| formula | method | remark | result |
|---|---|---|---|
| β-AlxIn1−xGaO3 (x = 0.75)/β-(AlxGa1−x)2O3 (x = 0.25) heterostructure (substrate: β-Al0.5Ga1.5O3(001)) | an ML model of a dielectric-dependent hybrid + spin-orbit coupling | this method failed a lab check | conduction band discontinuity ΔEc (positive if higher in β-Al0.5Ga1.5O3) -0.02 eV |
| BaTiO3/BiAlO3 heterostructure (substrate: SrZr0.5Sn0.5O3(001)) | an ML model of a dielectric-dependent hybrid + spin-orbit coupling | this method failed a lab check | conduction band discontinuity ΔEc (positive if higher in BiAlO3) -0.11 eV |
| SrxPb1−xTiO3 (x = 0.5)/CaSnO3 heterostructure (substrate: CaZrO3(001)) | an ML model of a dielectric-dependent hybrid + spin-orbit coupling | this method failed a lab check | conduction band discontinuity ΔEc (positive if higher in CaSnO3) 0.38 eV |
| CaZrxGe1−xO3 (x = 0.5)/PbHfxTi1−xO3 (x = 0.25) heterostructure (substrate: NdGaO3(001)) | an ML model of a dielectric-dependent hybrid + spin-orbit coupling | this method failed a lab check | conduction band discontinuity ΔEc (positive if higher in PbHf0.25Ti0.75O3) -2.58 eV |
| K0.5Ag0.5NbO3/BaSn0.5Ge0.5O3 on AgNbO3(001) | an ML model of a dielectric-dependent hybrid + spin-orbit coupling | this method failed a lab check | conduction band discontinuity ΔEc (positive if higher in BaSn0.5Ge0.5O3) -1.07 eV |
| Sr0.5Pb0.5Hf0.75Ge0.25O3/BiInO3 on BaSnO3(001) | an ML model of a dielectric-dependent hybrid + spin-orbit coupling | this method failed a lab check | conduction band discontinuity ΔEc (positive if higher in BiInO3) -0.87 eV |
| KTaO3/KTaxSb1−xO3 (x = 0.5) heterostructure (substrate: SrHfO3(001)) | an ML model of a dielectric-dependent hybrid + spin-orbit coupling | this method failed a lab check | conduction band discontinuity ΔEc (positive if higher in KTa0.5Sb0.5O3) 0.57 eV |
| NaxAg1−xTaO3 (x = 0.5)/Ca0.5Pb0.5Hf0.5Ge0.5O3 heterostructure (substrate: K0.5Ag0.5TaO3(001)) | an ML model of a dielectric-dependent hybrid + spin-orbit coupling | this method failed a lab check | conduction band discontinuity ΔEc (positive if higher in Ca0.5Pb0.5Hf0.5Ge0.5O3) 1.56 eV |
| PbSnO3/BaxPb1−xTiO3 (x = 0.5) heterostructure (substrate: SrTiO3(001)) | an ML model of a dielectric-dependent hybrid + spin-orbit coupling | this method failed a lab check | conduction band discontinuity ΔEc (positive if higher in Ba0.5Pb0.5TiO3) -0.30 eV |
| Ca0.5Pb0.5HfO3/SrZr0.75Hf0.25O3 on NaTaO3(001) | an ML model of a dielectric-dependent hybrid + spin-orbit coupling | this method failed a lab check | conduction band discontinuity ΔEc (positive if higher in SrZr0.75Hf0.25O3) 0.10 eV |
| KTaO3/SrSnO3 heterostructure (substrate: PrScO3(001)) | an ML model of a dielectric-dependent hybrid + spin-orbit coupling | this method failed a lab check | conduction band discontinuity ΔEc (positive if higher in SrSnO3) 0.17 eV |
| β-Al1.25In0.25Ga0.5O3/β-Al0.5Ga1.5O3 on β-Al0.5In0.25Ga1.25O3(−201) | an ML model of a dielectric-dependent hybrid + spin-orbit coupling | this method failed a lab check | conduction band discontinuity ΔEc (positive if higher in β-Al0.5Ga1.5O3) -0.46 eV |